{"compound": "KCa2FO6", "space_group": "Fm-3m", "system": "(111) surface plane", "method": "ML-r2SCAN", "surface energy per unit area [J m⁻²]": 0.4}
{"compound": "TiNi3 on SiGe(110)", "method": "ML-r2SCAN", "specific interfacial energy [J m⁻²]": 0.7}
{"compound": "lead sulfide PbS", "space_group": "Fm-3m", "system": "F_S", "method": "ML-HSE06", "remark": "further charges may be stable", "trap level E_t − E_v (+/0) [eV]": 0.8}
{"compound": "3C-SiC(001)/CoSi interface", "method": "ML-r²SCAN with HSE06 band edges", "remark": "this method failed a lab check", "n-SBH [eV]": 0.5}
{"compound": "PbAsS", "space_group": "Pnna", "method": "ML-r²SCAN+rVV10", "conduction-band effective mass [m0]": 0.4}
{"compound": "ScNi5 on GaN(000-1)", "method": "ML-r²SCAN with HSE06 band edges", "remark": "this method failed a lab check", "n-SBH [eV]": 0.4}
{"compound": "amorphous Si63S28P9 oxide", "method": "ML-r²SCAN+rVV10", "remark": "a learned potential made the glass", "density [g/cc]": 2.4}
{"compound": "Rb2AgCl2F2", "space_group": "I4/mmm", "method": "ML-r2SCAN", "predicted band gap [eV]": 0.0}